Neural-network predictions for possibly hypothetical materials:

According to ML-DFT (r2SCAN), Nb5Sc3 in I4/mcm has an imaginary dielectric function ε2 (interband only) at 1 eV of 50.2.

According to ML-DFT (r2SCAN), CaRh2Zn2B in P4/mmm has an imaginary dielectric function ε2 (interband only) at 1 eV of 19.5.

At the ML-DFT (r2SCAN) level, Ca5Mg2Zn11Ge4Rh10 in Pmmm shows an imaginary dielectric function ε2 (interband only) at 1 eV of 33.9.

According to ML-DFT (r2SCAN), BaLa8Co5Os in I4/m has an imaginary dielectric function ε2 (interband only) at 1 eV of 34.9.

According to ML-DFT (r2SCAN), Ca3Zn4Se in Immm has an imaginary dielectric function ε2 (interband only) at 1 eV of 23.9.

At the ML-DFT (r2SCAN) level, Ag2Pd8As in Immm shows an imaginary dielectric function ε2 (interband only) at 1 eV of 43.2.

At the ML-DFT (r2SCAN) level, AgAu3Mg5 in P6_3/mcm shows an imaginary dielectric function ε2 (interband only) at 1 eV of 55.2.

At the ML-DFT (r2SCAN) level, Sc2In5Ge in Pbam shows an imaginary dielectric function ε2 (interband only) at 1 eV of 48.2.

According to ML-DFT (r2SCAN), NiRhBi2 in P-3m1 has an imaginary dielectric function ε2 (interband only) at 1 eV of 41.2.

According to ML-DFT (r2SCAN), Y4Zn2Ga4Cu7Ag in Imm2 has an imaginary dielectric function ε2 (interband only) at 1 eV of 37.9.

At the ML-DFT (r2SCAN) level, LuScZn3In3 in Pm-3m shows an imaginary dielectric function ε2 (interband only) at 1 eV of 33.9.

At the ML-DFT (r2SCAN) level, Cu2ZrGa in P4/mmm shows an imaginary dielectric function ε2 (interband only) at 1 eV of 23.7.

According to ML-DFT (r2SCAN), Al5Zn10Sn3Mo9Pt5 in Amm2 has an imaginary dielectric function ε2 (interband only) at 1 eV of 27.4.

At the ML-DFT (r2SCAN) level, Sr2Zn2Pt3 in C2/m shows an imaginary dielectric function ε2 (interband only) at 1 eV of 26.7.

According to ML-r2SCAN+rVV10, Rb2BaAgO3 in P6_3/m has an imaginary dielectric function ε2 (interband only) at 1 eV of 0.73.

According to ML-DFT (r2SCAN), V2Co9Zn in P4/mmm has an imaginary dielectric function ε2 (interband only) at 1 eV of 55.0.

According to ML-r2SCAN+rVV10, Ag2SiTe3 in Imm2 has an imaginary dielectric function ε2 (interband only) at 1 eV of 5.19.

At the ML-DFT (r2SCAN) level, V6IrPt in Cmmm shows an imaginary dielectric function ε2 (interband only) at 1 eV of 61.

At the ML-DFT (r2SCAN) level, BaAg2Ga5 in Immm shows an imaginary dielectric function ε2 (interband only) at 1 eV of 48.2.

At the ML-DFT (r2SCAN) level, BaNiZnGa in R3m shows an imaginary dielectric function ε2 (interband only) at 1 eV of 23.8.

At the ML-DFT (r2SCAN) level, In2Pt3Al4Si in P-4 shows an imaginary dielectric function ε2 (interband only) at 1 eV of 36.4.

According to ML-r2SCAN+U, Ni2SnO5 in P-3m1 has an imaginary dielectric function ε2 (interband only) at 1 eV of 7.7.

According to ML-DFT (r2SCAN), Hf2Ni2Pd2InAl in P-4m2 has an imaginary dielectric function ε2 (interband only) at 1 eV of 26.3.

At the ML-DFT (r2SCAN) level, SmAg2Ge8W14 in Immm shows an imaginary dielectric function ε2 (interband only) at 1 eV of 37.4.

At the ML-DFT (r2SCAN) level, BaCa2Sn9 in P4/mmm shows an imaginary dielectric function ε2 (interband only) at 1 eV of 90.

At the ML-DFT (r2SCAN) level, Sr3Bi4Ge4 in C2/m shows an imaginary dielectric function ε2 (interband only) at 1 eV of 27.4.

According to ML-DFT (r2SCAN), Ba2AlIn4Pt6 in P1 has an imaginary dielectric function ε2 (interband only) at 1 eV of 37.7.

According to ML-DFT (r2SCAN), Pt9Li2Ag in P4/mmm has an imaginary dielectric function ε2 (interband only) at 1 eV of 56.

At the ML-DFT (r2SCAN) level, YZr2In3Ag6 in P-6m2 shows an imaginary dielectric function ε2 (interband only) at 1 eV of 30.0.

At the ML-DFT (r2SCAN) level, YbIrGa5 in P4/mmm shows an imaginary dielectric function ε2 (interband only) at 1 eV of 35.4.

According to ML-DFT (r2SCAN), ScIr5 in P4/mmm has an imaginary dielectric function ε2 (interband only) at 1 eV of 61.

At the ML-DFT (r2SCAN) level, LiLaTl in P-6m2 shows an imaginary dielectric function ε2 (interband only) at 1 eV of 29.9.